Predictions of a model fitted to DFT for possibly hypothetical materials (not simulated directly)

When a dilute W solute in Sn [I41/amd] is calculated with ML-r2SCAN, the solution energy relative to the elemental solute is 3.1 eV. We ran ML-r2SCAN on a single molybdenum impurity atom in Hf [P63/mmc] and found that its solution energy relative to the elemental solute is 1.2 eV. When a single niobium impurity atom in bcc Ag is calculated with ML-r2SCAN, the solution energy relative to the elemental solute is 1.8 eV. When a single germanium impurity atom in La [P63/mmc] is calculated with ML-r2SCAN, the solution energy relative to the elemental solute is -1.4 eV.